Estimated by a model fitted to DFT

[ML-estimated r2SCAN+rVV10] Ir(001) on Ta-ended TaN(10−11) (tungsten carbide structure) (remark: this method has passed no lab check, and failed one on pairs that react): interfacial work of separation = 5.92 J/m2
[ML-estimated r2SCAN+rVV10] film of hexagonal Ru(10-10) on cubic Ta(100): interfacial work of separation = 5.43 J/m2
[ML-estimated r2SCAN+rVV10] film of hexagonal Ta2AlC(0001) on cubic MgPd(111): interfacial work of separation = 3.83 J/m2
[ML-estimated r2SCAN+rVV10] Fm-3m TiN(100) on P63/mmc MgMoN2(10-10) (remark: this method failed a lab check: work of separation): interfacial work of separation = 1.67 J/m2
[ML-estimated r2SCAN+rVV10] Ir(001) in contact with Ti5Si3(10−10) (remark: this method has passed no lab check, and failed one on pairs that react): interfacial work of separation = 5.72 J/m2
[ML-estimated r2SCAN+rVV10] film of tetragonal SrTiN2(001) on tetragonal SnO(001): interfacial work of separation = 0.52 J/m2
[ML-estimated r2SCAN+rVV10] film of hexagonal NbSe2(0001) on orthorhombic RbO(011) (remark: this method failed a lab check: work of separation): interfacial work of separation = 0.48 J/m2
[ML-estimated r2SCAN+rVV10] film of cubic ScRh3(110) on cubic Ta(110): interfacial work of separation = 5.45 J/m2